Estimated by a model fitted to DFT

Crystal; Symmetry; Case; Functional; Result
baddeleyite (ZrO2); -; Si replacing an O atom beside Cd replacing a Zr atom; estimated HSE06; binding energy (positive if they attract) (Cd_Zr(-2) + Si_O(+2) → Cd_Zr–Si_O(0)) 2.13 eV
beta-Si3N4; P63/m; Re_Si substitutional defect immediately neighbouring the N monovacancy; ML-HSE06; binding energy of the neutral pair 3.09 eV
La2O3; P-3m1; Br_i^+1, hexagonal; surrogate r2SCAN; hopping barrier for long-range diffusion 1.12 eV
α-quartz SiO2; -; first-neighbour pair formed by P substituting for Si and Ge at a site normally held by Si; ML-estimated HSE06; binding energy of the pair in charge state -1 1.11 eV